These notes report only estimates from a machine-learned model of what the named methods would give, not calculations or measurements. Some random noise has been added.

With the estimated HSE06 functional, the pair binding energy for the first-neighbour pair formed by Sb occupying one O site and one Te atom in place of a host O atom in Cu2O (Pn-3m) (remark: all defects neutral) works out to -0.2 eV.
System: a single Al interstitial as a nearest neighbour of a single S atom replacing O in rock-salt MgO; functional: estimated HSE06; pairing energy (isolated neutral defects minus neutral pair, positive if bound): 0.34 eV.
Estimated binding energy (separated minus paired, all defects neutral) for a single Cu atom replacing Sn and one Na atom in an interstitial position on neighbouring sites in SnO (estimated HSE06): about 1.8 eV.
Here the binding energy (energy released when two neutral defects form a neutral pair) for monolayer WS2 containing N substituting for S and Cd substituting for W as nearest neighbours is given by estimated HSE06 as 0.8 eV.
The estimated HSE06 functional places the pair binding energy for a defect pair in zircon, ZrSiO4 with an empty Si lattice site next to one Ge atom in place of a host Si atom (remark: all defects neutral) at 2.1 eV.
Based on estimated HSE06, the neutral complex binding energy for the nearest-neighbour pair of a single Sb atom replacing O and the Zr_Sn substitutional defect in SnO (P4/nmm) is estimated at -0.29 eV.
